Properties predicted by machine learning for known or invented materials (not first-principles results):

[ML-r2SCAN meta-GGA] InAuPb (P63/mmc): colour CIELAB (L*) = 90.3
[ML-r2SCAN meta-GGA] Ba2AuNb4Ge3 (P-4m2): colour CIELAB (L*) = 74.8